Cs2Rb2Li2AlRuI12 (P-3m1) by ML-r²SCAN+rVV10 => ΔE(VB1–VB2) 0.023 eV
C16H18OSe (P-1) by ML-r²SCAN+rVV10 => ΔE(VB1–VB2) 0.058 eV
MgSrCl4 (I4_1/a, tetragonal) by ML-DFT (r2SCAN) => ΔE(VB1–VB2) 0.001 eV
Ag5ClF4 (R-3, rhombohedral) by ML-DFT (r2SCAN) => ΔE(VB1–VB2) 0.009 eV
ZnNaP (P6_3/mmc, hexagonal) by ML-DFT (r2SCAN) => ΔE(VB1–VB2) 0.000 eV
ScSnNaCl6 (P-31c, trigonal) by ML-r²SCAN+rVV10 => ΔE(VB1–VB2) 0.347 eV
PaCa2Rb3Se6 (C2/m, monoclinic) by ML-r²SCAN+rVV10 => ΔE(VB1–VB2) 0.002 eV
LaYN2 (Pbcn) by ML-DFT (r2SCAN) => ΔE(VB1–VB2) 0.001 eV